# Properties predicted by machine learning for real and hypothetical materials

[ML-r²SCAN+rVV10] a-Te₃₆Se₃₄Ag₁₈S₁₂ (remark: a learned potential made the glass): ΔEf = 0.07 eV per atom
[ML-r²SCAN+rVV10] a-ZrO₂-La₂O₃-Ta₂O₅-SiO₂ (molar ratio 48.2:23.4:18.4:9.9) (remark: a learned potential made the glass): ΔEf = -3.52 eV per atom
[ML-DFT (r2SCAN)] Zr₈₄Si₁₆ amorphous alloy (remark: a learned potential made the glass): ΔEf = -0.22 eV per atom
[ML-r²SCAN+rVV10] amorphous Ge40In17Se22Te21 (remark: a learned potential made the glass): ΔEf = -0.11 eV per atom